Rough figures, taken from calculations and perturbed at random

Formula & Space group & Case & Functional & Remark & Result \\
\hline
monoclinic hafnium oxide & - & nearest-neighbor S_O–N_i pair & approximate hybrid DFT (HSE06) & S_O–N_i(0) can rearrange into a lower defect; S_O–N_i can rearrange into a lower defect; N_i can rearrange into a lower defect; a level of S_O–N_i may be missing & binding energy Eb (neutral defects, energy cost of separating the pair) 0.06 eV \\
monoclinic ZrO2 & P21/c & N on O's site next to Sr on Zr's site & approximate hybrid DFT (HSE06) & - & transition level ε(-/3-) measured from the VBM 2.3 eV \\
β-gallium oxide & No. 12 & nearest-neighbor Al_Ga–Li_i pair & approximate hybrid DFT (HSE06) & - & binding energy Eb ((Al_Ga-Li_i)^{+} from Al_Ga^{0} + Li_i^{+}, energy cost of separating the pair) -0.31 eV \\
ordered Hf0.5Zr0.5O2 & No. 7 & nearest-neighbor N_O–Ti_Hf pair, alloy in an ordered configuration & approximate hybrid DFT (HSE06) & - & transition level ε(-/2-) measured from the VBM 3.77 eV \\
sapphire (alumina) & - & nearest-neighbor C_O–Ti_Al pair & approximate hybrid DFT (HSE06) & C_O–Ti_Al(-3) has rearranged away from the named sites & binding energy Eb ((C_O-Ti_Al)^{3-} from C_O^{2-} + Ti_Al^{-}, energy cost of separating the pair) -1.05 eV \\
hexagonal lanthanum oxide & No. 164 & nearest-neighbor Si_La–Si_La pair & approximate hybrid DFT (HSE06) & - & transition level ε(2+/0) measured from the VBM 4.92 eV \\
2H-tungsten disulfide & No. 194 & nearest-neighbor C_S–N_S pair & approximate hybrid DFT (HSE06) & C_S–N_S(-2) has its parts in two layers & binding energy Eb ((C_S-N_S)^{2-} from C_S^{-} + N_S^{-}, energy cost of separating the pair) 0.42 eV \\
wurtzite AlN & P63mc & C on N's site next to Ge on Al's site & approximate hybrid DFT (HSE06) & - & binding energy Eb ((C_N-Ge_Al)^{0} from C_N^{-} + Ge_Al^{+}, energy cost of separating the pair) 1.35 eV \\